Machine-learned estimates follow: all values approximate what the named method would give, and none is a calculation or measurement. Some random noise has been added.

When a substitutional Ta atom paired with vanadium in an interstitial position in Si-I is treated with surrogate DFT-HSE06, the binding energy of the complex (neutral pair from neutral constituents, energy released on pairing) is 1.6 eV.
The surrogate DFT-r2SCAN interface segregation energy for the Ag_i defect at an interface site in the TiAl/Si(111) stack (remark: an idealized interface) is -1.7 eV.
The segregation energy (final minus initial energy as the dopant leaves the semiconductor interior for the best interface site) that surrogate DFT-r2SCAN assigns to the ScAl3 (Cu3Au type)/SiGe(001) heterointerface hosting a substitutional Se atom (remark: an idealized interface) is -2.5 eV.
Using surrogate DFT-HSE06, we find that the binding energy (positive if they attract) (between neutral defects) for the Pd_Si-Cu_i complex in diamond cubic silicon (Fd-3m, no. 227) is 1.8 eV.
For In(101) on CeO2(111) (fluorite structure) with a sheet density of 5.6e14 N atoms per cm² trapped beneath the film (remark: not checked against measurements), the interfacial work of separation (both surfaces relaxed, impurity retained by the one that binds it more strongly) expected from surrogate DFT-r2SCAN is 0.8 J/m2.
Question: For the RuAl(110)/YOF(0001) (rhombohedral oxyfluoride structure) interface with 12.1 H atoms per square nanometre (remark: not checked against measurements), what is the relaxed work of separation in surrogate DFT-r2SCAN? Answer: 0.1 J/m2.
The surrogate DFT-r2SCAN interfacial work of separation (both surfaces relaxed, impurity retained by the one that binds it more strongly) for the Cd(0001)/ZrC(001) (rock salt structure) interface with F at 0.93 monolayer coverage (remark: not checked against measurements) is about 1.2 J/m2.
This section concerns the W_i–P_O center in cubic scandia (Ia-3), whose pair binding energy for neutral defects (positive means attraction) in surrogate DFT-HSE06 is 3.8 eV.
In this work, the binding energy of the complex for neutral defects (energy cost of separating the pair) for the Ca–Pd complex (Ca_Ge–Pd_Ge) in zinc-blende GeSi (an ordered alloy) at the surrogate DFT-HSE06 level is 1.3 eV.
If you need the binding energy (positive if they attract) (between neutral defects) for a Cr–C defect pair (Cr_Zn–C_i) in zincblende zinc monosulfide, surrogate DFT-HSE06 gives 4.1 eV.
In surrogate DFT-r2SCAN, the relaxed separation energy per unit area associated with Rh(111) bonded to ZnO(10-10) (wurtzite structure) with a sheet density of 3.0e14 N atoms per cm² in between (remark: not checked against measurements) is 1.1 J/m2.
Question: For a pair made of a substitutional Mg dopant and the B interstitial in diamond cubic silicon, what is the binding energy (positive if they attract) (between neutral defects) in surrogate DFT-HSE06? Answer: 3.77 eV.
For reference, the surrogate DFT-r2SCAN bulk-to-interface transfer energy (dopant energy at the best interface site minus that in the semiconductor) for substitutional Mg on the Si site at the interface between NiGe and Si(111) (remark: an idealized interface) is about -2.5 eV.
The surrogate DFT-HSE06 value of the binding energy (positive if they attract) (between neutral defects) for the Li-vacancy pair (Li_W–Va_Se) in 2H-WSe₂ is about 1.3 eV.
In surrogate r2SCAN+rVV10, the relaxed work of separation (impurity left on the energetically preferred surface) associated with the Rh(111)/LaAlO3(10-14) (rhombohedral perovskite structure) interface with 0.45 ML of S (remark: this method failed a lab check: a work of adhesion's change between two substrates) is 0.50 J/m2.
